Machine-learning estimates for known or invented materials (not simulated directly):

Crystal & Space group & Functional & Bulk modulus [GPa] \\
\hline
Zn-Ga-Ni-Bi compound Zn₃Ga₃Ni₄Bi₂ & I4̄2d & ML-DFT-LDA & 114 \\
La-Co-Ag compound La₆Co₃Ag & Cm & ML-r²SCAN & 34.1 \\
La3Tb3CrIn5S18 & R3m & ML-r²SCAN & 69 \\
NdRe4Si2 & Pnnm & ML-r²SCAN & 222 \\
CoRh2Pt & I-4m2 & ML-r²SCAN & 251 \\
La-Pd-Cu compound La₄Pd₂Cu₅ & C2/c & ML-r²SCAN & 68 \\
bismuth lanthanum oxide BiLaO₃ & R3̄ & ML-r²SCAN & 53 \\
Nb31MgGe15B & Cm & ML-r²SCAN & 188 \\